{"formula": "W₃O₅(AsO₄)₂", "sg": "P1̄, #2", "xc": "ML-r2SCAN+rVV10, from the Fermi surface", "mean intraband plasma frequency [eV]": 2.47}